Machine-learning estimates, not calculations

{"compound": "xenotime TbPO4(110) with a cubic TiN(100) overlayer", "method": "ML-predicted r²SCAN+rVV10", "remark": "this method failed a lab check: work of separation", "work of separation (WoS) [J m⁻²]": 0.99}
{"compound": "monoclinic Ba2ZnO3(001) with an orthorhombic SrSn(010) overlayer", "method": "ML-predicted r²SCAN+rVV10", "remark": "this method failed a lab check: work of separation", "work of separation (WoS) [J m⁻²]": 1.02}
{"compound": "R-3m HgIn(11-20) on Fd-3m Fe3O4(100)", "method": "ML-predicted r²SCAN+rVV10", "work of separation (WoS) [J m⁻²]": 1.06}
{"compound": "monoclinic Pt3Si(110) with a hexagonal LiPd(0001) overlayer", "method": "ML-predicted r²SCAN+rVV10", "work of separation (WoS) [J m⁻²]": 3.44}
{"compound": "R-3 ZnSnF6(01-12) on R-3m NaHF2(11-20)", "method": "ML-predicted r²SCAN+rVV10", "work of separation (WoS) [J m⁻²]": 0.79}
{"compound": "rhombohedral RbLaS2(10-14) with a cubic RbCaF3(100) overlayer", "method": "ML-predicted r²SCAN+rVV10", "work of separation (WoS) [J m⁻²]": 0.84}
{"compound": "orthorhombic Ag2GeS3(100) with a tetragonal Nb3Si2(100) overlayer", "method": "ML-predicted r²SCAN+rVV10", "remark": "this method failed a lab check: work of separation", "work of separation (WoS) [J m⁻²]": 2.7}
{"compound": "F-43m CuCl(110) on I-42d AgGaTe2(110)", "method": "ML-predicted r²SCAN+rVV10", "work of separation (WoS) [J m⁻²]": 0.21}
{"compound": "orthorhombic SrSn(010) with a fcc Co(100) overlayer", "method": "ML-predicted r²SCAN+rVV10", "work of separation (WoS) [J m⁻²]": 1.66}
{"compound": "tetragonal AlInAs2(001) [zincblende (100)] with an orthorhombic SiSe2(110) overlayer", "method": "ML-predicted r²SCAN+rVV10", "work of separation (WoS) [J m⁻²]": 0.29}
{"compound": "tetragonal Bi2O2Se(112) with a tetragonal AlGaAs2(100) [zincblende (110)] overlayer", "method": "ML-predicted r²SCAN+rVV10", "work of separation (WoS) [J m⁻²]": 1.03}
{"compound": "I4/mcm Ni2B(101) on Fm-3m AgBr(110)", "method": "ML-predicted r²SCAN+rVV10", "remark": "this method failed a lab check: work of separation", "work of separation (WoS) [J m⁻²]": 1.55}
{"compound": "orthorhombic MgTi2O5(001) with an orthorhombic LaYO3(100) overlayer", "method": "ML-predicted r²SCAN+rVV10", "work of separation (WoS) [J m⁻²]": 1.37}
{"compound": "fcc Ag(110) with a bcc Cr(110) overlayer", "method": "ML-predicted r²SCAN+rVV10", "work of separation (WoS) [J m⁻²]": 2.87}
{"compound": "rhombohedral RbHoS2(0001) with a PuBr3-type DyCl3(001) overlayer", "method": "ML-predicted r²SCAN+rVV10", "work of separation (WoS) [J m⁻²]": 0.3}
{"compound": "P63/mmc Sm(0001) on P-3m1 SrMg2As2(0001)", "method": "ML-predicted r²SCAN+rVV10", "remark": "this method failed a lab check: work of separation", "work of separation (WoS) [J m⁻²]": 1.29}
{"compound": "rhombohedral Ca2PI(0001) with a hexagonal Nd(0001) overlayer", "method": "ML-predicted r²SCAN+rVV10", "remark": "this method failed a lab check: work of separation", "work of separation (WoS) [J m⁻²]": 0.48}
{"compound": "orthorhombic Cu2SnTe3(010) with a bcc W(110) overlayer", "method": "ML-predicted r²SCAN+rVV10", "work of separation (WoS) [J m⁻²]": 2.16}
{"compound": "cubic TmAu(111) with a cubic YbHg(111) overlayer", "method": "ML-predicted r²SCAN+rVV10", "work of separation (WoS) [J m⁻²]": 2.6}
{"compound": "trigonal SrMg2N2(0001) with a tetragonal WSi2(001) overlayer", "method": "ML-predicted r²SCAN+rVV10", "remark": "this method failed a lab check: work of separation", "work of separation (WoS) [J m⁻²]": 2.13}
{"compound": "tetragonal La2O2Te(103) with a hexagonal Nb2GaC(0001) overlayer", "method": "ML-predicted r²SCAN+rVV10", "remark": "this method failed a lab check: work of separation", "work of separation (WoS) [J m⁻²]": 1.94}
{"compound": "Fd-3m ZrMo2(110) on Pm-3m TiRu(100)", "method": "ML-predicted r²SCAN+rVV10", "work of separation (WoS) [J m⁻²]": 5.18}
{"compound": "tetragonal HgI2(001) with a rutile CoF2(110) overlayer", "method": "ML-predicted r²SCAN+rVV10", "work of separation (WoS) [J m⁻²]": 0.24}
{"compound": "cubic ZnSe2(100) with a bcc Cs(100) overlayer", "method": "ML-predicted r²SCAN+rVV10", "remark": "this method failed a lab check: work of separation", "work of separation (WoS) [J m⁻²]": 0.93}
{"compound": "tetragonal ZrO2(101) with a hcp Er(0001) overlayer", "method": "ML-predicted r²SCAN+rVV10", "remark": "this method failed a lab check: work of separation", "work of separation (WoS) [J m⁻²]": 2.32}
{"compound": "Fm-3m PaN(100) on R-3m PtTe(0001)", "method": "ML-predicted r²SCAN+rVV10", "work of separation (WoS) [J m⁻²]": 1.85}
{"compound": "hexagonal AlB2(0001) with a fcc Ag(111) overlayer", "method": "ML-predicted r²SCAN+rVV10", "work of separation (WoS) [J m⁻²]": 2.55}
{"compound": "cubic AlAs(110) with a hexagonal Zr5Ge3(10-10) overlayer", "method": "ML-predicted r²SCAN+rVV10", "remark": "this method failed a lab check: work of separation", "work of separation (WoS) [J m⁻²]": 2.39}
{"compound": "tetragonal TiAl3(001) with a tetragonal CuAl2(101) overlayer", "method": "ML-predicted r²SCAN+rVV10", "work of separation (WoS) [J m⁻²]": 2.96}
{"compound": "trigonal La2O3(01-11) with a cubic MgAu(111) overlayer", "method": "ML-predicted r²SCAN+rVV10", "remark": "this method failed a lab check: work of separation", "work of separation (WoS) [J m⁻²]": 1.12}
{"compound": "rhombohedral Sb2Te2Se(0001) with an orthorhombic PtGe(101) overlayer", "method": "ML-predicted r²SCAN+rVV10", "remark": "this method failed a lab check: work of separation", "work of separation (WoS) [J m⁻²]": 0.77}
{"compound": "Fd-3m ZrMo2(100) on R-3m CdCN2(01-12)", "method": "ML-predicted r²SCAN+rVV10", "remark": "this method failed a lab check: work of separation", "work of separation (WoS) [J m⁻²]": 2.08}